Estimates for ideal, clean interfaces

Q: What does ML-predicted r2SCAN+rVV10 give for the Ni<sub>3</sub>B (010) (Pnma)/ZrRu (100) (Pm-3m) interface?
A: The W<sub>sep</sub> is 5.2 J m⁻².

Task: estimate the ML-predicted r2SCAN+rVV10 result for the Sr-terminated orthorhombic perovskite-structured SrSnO<sub>3</sub> (010)/W (110) interface (remark: this method failed a lab check: a work of adhesion's change between two substrates).
Answer: W<sub>sep</sub> 1.3 J m⁻²

Q: What does ML-predicted r2SCAN+rVV10 give for the MnP-structured NiSi (111)/Cu (111) interface (remark: this method has passed no lab check, and failed one on pairs that react)?
A: The W<sub>sep</sub> is 3 J m⁻².

Q: What does ML-predicted r2SCAN+rVV10 give for P-6m2 WN(10-10) on R-3m Ba2NF(10-14) (remark: this method failed a lab check: work of separation)?
A: The W<sub>sep</sub> is 1.1 J m⁻².

Task: estimate the ML-predicted r2SCAN+rVV10 result for the AgCl (100) (Fm-3m)/PrN (100) (Fm-3m) interface.
Answer: W<sub>sep</sub> 0.8 J m⁻²

Task: estimate the ML-predicted r2SCAN+rVV10 result for the SrZrO<sub>3</sub> (001) (Pnma)/LaRhO<sub>3</sub> (001) (Pnma) interface.
Answer: W<sub>sep</sub> 3.2 J m⁻²

Task: estimate the ML-predicted r2SCAN+rVV10 result for the TiC (100) (Fm-3m)/CaCl<sub>2</sub> (100) (Pnnm) interface (remark: this method failed a lab check: work of separation).
Answer: W<sub>sep</sub> 0.2 J m⁻²

Q: What does ML-predicted r2SCAN+rVV10 give for the LiO (10-12) (P6<sub>3</sub>/mmc)/PbS (100) (Fm-3m) interface?
A: The W<sub>sep</sub> is 0.9 J m⁻².

Task: estimate the ML-predicted r2SCAN+rVV10 result for P-3m1 Mg3Sb2(10-11) on F-43m InSb(111)A.
Answer: W<sub>sep</sub> 0.6 J m⁻²

Task: estimate the ML-predicted r2SCAN+rVV10 result for Im-3m Li(100) on P42/n Nb3Si(100).
Answer: W<sub>sep</sub> 2 J m⁻²

Q: What does ML-predicted r2SCAN+rVV10 give for the rhenium diboride-structured ReB<sub>2</sub> (10−10)/Pb (001) interface (remark: this method has passed no lab check, and failed one on pairs that react)?
A: The W<sub>sep</sub> is 2.1 J m⁻².

Q: What does ML-predicted r2SCAN+rVV10 give for the Cu (100) (Fm-3m)/CdAs<sub>2</sub>O<sub>6</sub> (10-10) (P-31m) interface (remark: this method failed a lab check: work of separation)?
A: The W<sub>sep</sub> is 2.1 J m⁻².

Q: What does ML-predicted r2SCAN+rVV10 give for the Zr<sub>3</sub>Te (100) (I-4)/Ag (100) (Fm-3m) interface?
A: The W<sub>sep</sub> is 2 J m⁻².

Task: estimate the ML-predicted r2SCAN+rVV10 result for the Nb<sub>2</sub>B<sub>3</sub> (010) (Cmcm)/Nb<sub>4</sub>O<sub>5</sub> (100) (P4<sub>2</sub>/nmc) interface.
Answer: W<sub>sep</sub> 4.4 J m⁻²

Q: What does ML-predicted r2SCAN+rVV10 give for the V (110) (Im-3m)/SrO (100) (Fm-3m) interface (remark: this method failed a lab check: work of separation)?
A: The W<sub>sep</sub> is 1.2 J m⁻².

Task: estimate the ML-predicted r2SCAN+rVV10 result for the CoGe<sub>2</sub> (201) (Cmce)/NbGa<sub>3</sub> (001) (I4/mmm) interface.
Answer: W<sub>sep</sub> 2.6 J m⁻²